{"compound": "hexagonal Na₃Ge₉N₁₃", "space_group": "P6₃mc, hexagonal", "system": "Ge-on-Na antisite", "method": "ML-r²SCAN with HSE06 band edges", "remark": "further charges may be stable", "transition level above valence band (+1/0) [eV]": 2.56}
{"compound": "rhombohedral Bi₂Te₃", "space_group": "R3̄m, rhombohedral", "system": "Zr incorporated on the Bi sublattice", "method": "ML-DD-RSH-CAM", "remark": "further charges may be stable", "transition level above valence band (+1/0) [eV]": 0.73}